Task: estimate the ML-r²SCAN with HSE06 band edges result for In on Sn's site in In2SnTe4 (space group Pnma) (in the growth that favours it most) (remark: further charges may be stable).
Answer: defect formation energy ΔH<sub>D</sub>,q (q = +1, E<sub>F</sub> = E<sub>V</sub>) 0.20 eV

Task: estimate the ML-r²SCAN+rVV10 result for ScAl<sub>7</sub>Ag<sub>20</sub>As<sub>28</sub> (space group C2, No. 5).
Answer: density of states at the Fermi level 0.234 per eV per atom

Task: estimate the ML-r²SCAN+rVV10 result for Ga4Mo2Se3SO2 (space group P-1).
Answer: mean atomic volume 19.0 A^3/atom

Task: estimate the ML-r²SCAN+rVV10 with HSE06 band edges result for O on Te's site in CuGa3As2Te2 (space group P-4m2) (in the growth that favours it most) (remark: further charges may be stable).
Answer: defect formation energy ΔH<sub>D</sub>,q (q = 0, E<sub>F</sub> = E<sub>V</sub>) 1.77 eV

Q: What does ML-DFT-r2SCAN give for ZrRhPt<sub>2</sub>B<sub>2</sub> (space group Cmmm, No. 65)?
A: The ρ × λ (best axis) is 8.3 ×10⁻¹⁶ Ω m².

Task: estimate the ML-DFT-r2SCAN result for Sr7LaMnNbBi2O16 (space group P21).
Answer: predicted slope of E<sub>g</sub> versus the natural logarithm of volume 0.79 eV

Task: estimate the ML-DFT-r2SCAN result for CaLa<sub>2</sub>Ga<sub>4</sub>Sn<sub>3</sub> (space group P-4m2, No. 115).
Answer: imaginary part of the dielectric constant due to interband transitions at 5 eV 6.49

Q: What does ML-DFT-r2SCAN give for Cu<sub>5</sub>Au<sub>3</sub>S<sub>4</sub> (space group P1, No. 1)?
A: The longitudinal wave velocity is 3.23 km s⁻¹.